Estimates, from a fitted model

For each compound: ML-estimated shear modulus μ [GPa]; ML-estimated volume per atom [Å³/atom]; ML-estimated total thermal conductivity [W/(m K)]
Zr0.85Hf0.15C0.96: 170, 13.12, 29.2
Ti0.6Hf1.4InC: 100, 16.64, 33.8
Ag2AlSi2: 40, 17.29, 43.0
Ru3Ga2Ge3: 90, 14.75, 4.41
AuNdOs4: 77, 17.28, 7.5
AlCNi2: 72, 10.28, 25.6
CuF3Rb: 27, 14.40, 2.03
Ti0.79Zr0.21O2: 80, 10.67, 3.08
Ga2Mn: 60, 15.93, 11.8
Bi0.3Lu1.7Te3: 24, 31.4, 0.94
Hf0.9Sr0.1C0.87: 160, 13.54, 26.0
Ge2Mo2CSe: 90, 15.14, 8.7
Fe0.1B4.122C: 190, 7.56, 59
C3Mo7: 140, 12.39, 24.6
GeIrO5Sr: 47, 13.10, 3.39
Br3N (space group P2_12_12_1, orthorhombic): 4.7, 29.8, 1.24
Rh2Se5W: 26, 20.3, 2.77
Rb2ZrGeO5: 36, 16.77, 2.03
Zr2Ga0.32Pb0.68C: 80, 17.65, 21.3
AuCTi3: 90, 14.46, 14.4
ZrCo0.3Ni1.7Sn: 64, 15.78, 8.5
Ca3MnSi2: 34, 24.4, 2.92